Properties predicted by machine learning

| Crystal | Symmetry | Theory | Remark | Estimated band gap [eV] |
|---|---|---|---|---|
| YPd5Ag4 | Cmmm | ML-DFT (r2SCAN) | - | 0.00 |
| SnAl3ScHo3B16 | Pbam | ML-DFT (r2SCAN) | 4f levels left out | 0.00 |
| Ba5In5O12 | Cmce | ML-DFT (PBEsol) | - | 0.00 |
| AlNbMg2LaN3 | P21 | ML-r2SCAN+rVV10 | - | 0.00 |
| CuGaCr4Se8 | F-43m | ML-DFT (r2SCAN) | - | 0.30 |
| Co10B8IrRh | F222 | ML-DFT (r2SCAN) | - | 0.00 |
| LaY2Si6 | P6/mmm | ML-DFT (r2SCAN) | - | 0.00 |
| NbTi4CsO2N4 | I-4m2 | ML-r2SCAN+rVV10 | - | 0.00 |